Estimates, from a fitted model

Columns: ML-estimated mean atomic volume [Å³]; ML-estimated energy of formation [eV per atom]
NaTl4Br2C2IO2 (P2_1/c, no. 14): 26 -0.73
K3Y2As3S12: 26 -1.08
AgKS3Zr: 23 -1.37
RbAgZrSe3: 27 -1.22
Rb2TiSi2.1Ge0.9O9 (P6_3/m, no. 176): 13.8 -2.80
Ba2PPtO6: 14.7 -2.52
Na2InGe2: 25 -0.18
AuFGeO3: 14.4 -1.19